Properties predicted by machine learning for possibly hypothetical materials

With ML-r2SCAN and r2SCAN+rVV10, we obtain for TlCu3S2 in P-3m1, no. 164 a low-frequency dielectric constant of 14.
With ML-r2SCAN and r2SCAN+rVV10, we obtain for Ba2CdSb2 in Cmc2_1, no. 36 a low-frequency dielectric constant of 17.
Calculations on Ca2Cu3SbO6 in R-3c, no. 167 with ML-r2SCAN+U yield a low-frequency dielectric constant of 9.
Calculations on KInS2 in C2/c, no. 15 with ML-DFT (r2SCAN) yield a low-frequency dielectric constant of 9.
With ML-r2SCANh, we obtain for GaFe2As3 in Cc, no. 9 a low-frequency dielectric constant of 18.
Calculations on CsLiRe2O8 in P-3m1, no. 164 with ML-r2SCAN+U and HSE06 yield a low-frequency dielectric constant of 5.2.
Calculations on Na2GeS3 in Cmc21 with ML-r2SCAN, with HSE06's ε∞ yield a low-frequency dielectric constant of 7.
With ML-r2SCAN+rVV10, we obtain for Cs4K2Be12Cd6Se14O7 in P4_2nm, no. 102 a low-frequency dielectric constant of 9.
Calculations on MgSiAg2As4SeS7 in Aem2, no. 39 with ML-DFT (r2SCAN) yield a low-frequency dielectric constant of 11.
Calculations on RbMg4Sb2As in P4/mmm, no. 123 with ML-DFT (r2SCAN) yield a low-frequency dielectric constant of 14.
Calculations on La6TeO12 in R-3, no. 148 with ML-DFT (r2SCAN) yield a low-frequency dielectric constant of 18.
With ML-r2SCAN and HSE06, we obtain for Y4N2Te3 in Pnnm, no. 58 a low-frequency dielectric constant of 16.